Machine-learning estimates, not calculations

ML-predicted HSE gives lanthanum substituting for aluminum complexed with lithium substituting for aluminum in θ-aluminum(III) oxide (#12) an E_bind (n-type limit, E_F = E_c, > 0 is attractive) of 0.28 eV.

surrogate HSE gives selenium substituting for silicon complexed with a missing carbon atom in 4H-carborundum (#186) (remark: shallow levels aren't counted) a transition level ε(3+/4+) measured from the VBM of 0.01 eV.

surrogate HSE predicts that tellurium substituting for oxygen complexed with a missing zirconium atom in hafnium zirconate (#7) (an ordered alloy) has an E_bind (neutral defects, > 0 is attractive) of 6.47 eV.

surrogate HSE predicts that beryllium substituting for zinc complexed with magnesium substituting for zinc in cubic zinc monosulfide (remark: shallow levels aren't counted) has a transition level ε(0/1+) measured from the VBM of 0.07 eV.

ML-HSE gives a vacancy of O next to interstitial C in β-Ga2O3 (C2/m) (remark: shallow levels aren't counted) a transition level ε(0/1+) measured from the VBM of 3.2 eV.

surrogate HSE predicts that germanium substituting for tin complexed with silicon substituting for tin in tetragonal rutile tin(IV) oxide has an E_bind ((Ge_{Sn}–Si_{Sn})⁰ from Ge_{Sn}⁰ + Si_{Sn}⁰, > 0 is attractive) of 0.06 eV.

estimated HSE gives P on Ga's site next to a vacancy of N in wurtzite GaN (P63mc) an E_bind (neutral defects, > 0 is attractive) of 1.98 eV.

surrogate HSE gives interstitial nickel complexed with interstitial nickel in diamond (carbon) an E_bind (neutral defects, > 0 is attractive) of 1.03 eV.